The (116) surface plane of Zr$_{2}$Ti$_{2}$SbAs (I4mm, #107) was studied in ML-r2SCAN meta-GGA, where its workfunction equals 3.70 eV.

Sc$_{2}$Li$_{2}$O (Fd-3m, #227) was studied in ML-r²SCAN+rVV10, where its bulk elastic modulus equals 51.1 GPa.

WC (10-10) (P-6m2) deposited on Ba$_{2}$BiSbO$_{6}$ (01-12) (R-3), fit 3 was studied in ML-r²SCAN+rVV10 (remark: this method failed a lab check), where its separation work equals 0.98 J/m^2.

Within ML-HSE06 + SOC, the interface of InAsP (P content 68.75%) with AlN grown on InAs(001) (remark: this method failed a lab check) is found to have a hole barrier from the first layer into the second layer of 0.95 eV.

the interface between Al$_{0.8}$Ga$_{0.2}$O$_{1.5}$ and 3C-SiC was studied in ML-r²SCAN with hybrid band edges (remark: a learned potential made the glass; this method failed a lab check), where its conduction band offset (barrier for electrons) equals 1.70 eV.

PbI$_{2}$ (0001) (P6$_{3}$mc) [4H polytype] deposited on GaP (111)A (F-43m), fit 3 was studied in ML-r²SCAN+rVV10 (remark: this method failed a lab check), where its separation work equals 0.29 J/m^2.

Within ML-r²SCAN on a learned potential's paths, Ba migration by the interstitial mechanism in BaNb2O6 (Pbam) (charge: 2, path: the easiest) is found to have a migration energy barrier of 2.94 eV.

BL MgCl$_{2}$ (SG #164) was studied in ML-r²SCAN+rVV10 (remark: this method failed a lab check), where its interfacial work of separation equals 0.168 J/m^2.

SrPd$_{5}$Bi$_{2}$ (Immm, #71) was studied in ML-r2SCAN meta-GGA, where its predicted electronic band gap equals 0.00 eV.

The (100) surface plane of AgLiAl$_{2}$Se$_{4}$ (P2$_{1}$/m, #11) (from the bulk band edges) was studied in ML-HSE06 hybrid DFT, where its ionisation energy equals 5.77 eV.

Within ML-r2SCAN meta-GGA, the (011) surface plane of La$_{3}$Au$_{11}$ (Immm, #71) is found to have a workfunction of 4.29 eV.

a-B$_{0.33}$P$_{0.32}$La$_{0.22}$Mg$_{0.13}$O$_{1.755}$ was studied in ML-r²SCAN+rVV10 (remark: a learned potential made the glass), where its tensile modulus equals 61 GPa.

Interstitial Lu (Lu$_{\mathrm{i}}$) diffusion in Lu$_{2}$Te$_{3}$ (lutetium(III) telluride) (Fddd, #70) (ion charge: 1, path: the easiest) was studied in ML-HSE06 on a learned potential's paths, where its migration energy barrier equals 1.94 eV.

Ir (111)/LiNbO$_{3}$ (11−20) (lithium niobate structure) was studied in ML-r²SCAN+rVV10 with HSE06 band edges, where its Φ$_{Bn}$ equals 1.45 eV.

Within ML-HSE06 hybrid DFT, In3Ga3FeBiW4O24 (P3m1) is found to have an ε$_{∞}$ of 4.52.

NbN (100) (Fm-3m) deposited on SiO$_{2}$ (10-10) (P3$_{2}$21) was studied in ML-r²SCAN+rVV10 (remark: this method failed a lab check), where its separation work equals 2.47 J/m^2.

Within ML-HSE06 hybrid DFT, Sr3P2 (P-3m1) is found to have a predicted electronic band gap of 1.60 eV.

HfRu$_{7}$ (I4/mmm, #139) was studied in ML-r2SCAN meta-GGA, where its modulus of elasticity in shear equals 150 GPa.

Within ML-r2SCAN meta-GGA, neutral V$_{\mathrm{Hg}}$ in Hg$_{4}$SiO$_{4}$ (Ama2, #40) (Hg-rich conditions) is found to have a formation energy E$_{f}$ of 1.46 eV.

CsNaMg$_{2}$Au$_{2}$S$_{4}$ (P2$_{1}$, #4) was studied in ML-r²SCAN and r²SCAN+rVV10, where its ε$_{∞}$ equals 4.27.

Within ML-r2SCAN meta-GGA, crystalline Mo3NbN4 on amorphous ZrO2 (remark: a learned potential made the glass) is found to have a work of adhesion W$_{ad}$ for rigid separation of 2.30 J/m^2.

Within ML-r2SCAN meta-GGA, the (112) surface plane of ZrPt$_{2}$Sb$_{2}$ (I4/mmm, #139) is found to have a workfunction of 4.45 eV.

Within ML-r²SCAN with HSE06 band edges, a ZrGa contact on GaP (110) (remark: this method failed a lab check) is found to have a Φ$_{Bn}$ of 1.12 eV.

C$_{4}$H$_{12}$N$_{6}$NiS$_{2}$ (P2$_{1}$/c, #14) was studied in ML-r²SCAN+rVV10, where its electron effective mass equals 11.0 m_e.